Machine-learning estimates, not calculations

We ran ML-estimated r²SCAN+rVV10 on Be(0001) on Ga2O3(11−20) (corundum structure) (remark: this method failed a lab check: a work of adhesion's change between two substrates) and found that its ideal work of separation (W_sep) is 2.3 J/m2. When face-centered cubic Rh (110)/TiSi2 (021) [Cmcm] is calculated with ML-estimated r²SCAN+rVV10, the separation work is 5.4 J/m2. When orthorhombic PdSe2 (001)/tetragonal Cu2ZnSiTe4 (001) is calculated with ML-estimated r²SCAN+rVV10, the separation work is 0.6 J/m2. We ran ML-estimated r²SCAN+rVV10 on the interface between Pt (111) and Mo2C (111) (remark: this method has passed no lab check, and failed one on pairs that react) and found that its ideal work of separation (W_sep) is 4 J/m2. When Pmmn Ag3Sn(001) on Pnma PtGe(011) is calculated with ML-estimated r²SCAN+rVV10, the separation work is 1.5 J/m2. When hexagonal Ru2B3 (10-12)/orthorhombic PdSi (011) is calculated with ML-estimated r²SCAN+rVV10, the separation work is 3.2 J/m2. We ran ML-estimated r²SCAN+rVV10 on hexagonal NbB2 (11-20)/orthorhombic Ru5Si3 (010) and found that its separation work is 4.2 J/m2. We ran ML-estimated r²SCAN+rVV10 on V(110) on WSi2(001) (molybdenum disilicide structure) (remark: this method has passed no lab check, and failed one on pairs that react) and found that its ideal work of separation (W_sep) is 4.8 J/m2.